Properties predicted by machine learning for known or invented materials (not calculations)

ML-r2SCAN+rVV10 run on amorphous 72.1SiO₂-16.3B₂O₃-11.6ZrO₂ (mol%) (remark: a learned potential made the glass) finished: density = 2.40 g cm⁻³